# Neural-network predictions

compound; symmetry; case; method; remark; result
ML ZrSe₂ in contact with Rh(100); -; -; ML-r2SCAN+rVV10 with HSE06 band edges; this method failed a lab check; electron barrier 0.4 eV
C₃H₃CuN₂; P2₁/c; -; ML-r2SCAN+rVV10; -; hole mass 4 m_e
Tb-Zn compound Tb₂Zn₅; Pmmm; (130) surface plane; ML-r2SCAN; -; work function 3.6 eV
Mn2GaAl; P4/mmm; (112) surface; ML-r2SCAN; -; surface energy 1.5 J/m²
In₀.₁₈₇₅Al₀.₈₁₂₅As₀.₈₇₅Sb₀.₁₂₅/In₀.₃₇₅Al₀.₃₇₅Ga₀.₂₅As heterojunction grown on GaAs(001); -; -; ML-HSE06 + SOC; this method failed a lab check; electron barrier from the first layer into the second -0.1 eV
titanium ruthenium osmium antimonide (Ti₃Ru₂Os₂Sb₂); R-3m; -; ML-r2SCAN; -; bulk modulus 216 GPa
Hf(0001) on top of AlN(10−10); -; -; ML-r2SCAN+rVV10 with HSE06 band edges; -; electron barrier 2.5 eV
SnSe(100) (Pnma) deposited on trigonal CaIr₂P₂(10-10); -; -; ML-r2SCAN+rVV10; this method failed a lab check; work of separation 1.1 J/m²
In in Co at 500 K; -; -; ML-r2SCAN; -; free energy of segregation to grain boundaries -0.7 eV
Os₂Si₃ (osmium sesquisilicide); Pbcn; phosphorus substituting for silicon (P(Si)); ML-r2SCAN with HSE06 band edges; further charges may be stable; transition level above valence band (+1/0) 1.4 eV
nickel iridium fluoride (NiIrF₆); R3m; -; ML-r2SCAN; -; mean electron mass 14 electron masses
CaY2PN4F; I4/mcm; -; ML-HSE06; -; electronic permittivity 5.1
barium zinc oxide (Ba₃Zn₂O₅); I4/mmm; silicon substituting for barium (Si(Ba)); ML-r2SCAN with HSE06 band edges; further charges may be stable; transition level above valence band (0/-1) 2.3 eV
ZrO₂ covered by largely disordered RuTl; -; -; ML-r2SCAN; a learned potential made the glass; unrelaxed work of separation 0.7 J/m²
Ta; Im-3m; dilute Sn solute; ML-r2SCAN; -; heat of solution from its element -0.4 eV
Y-Sr-In compound Y₄SrIn; P2₁/m; -; ML-r2SCAN; -; predicted band gap 0.0 eV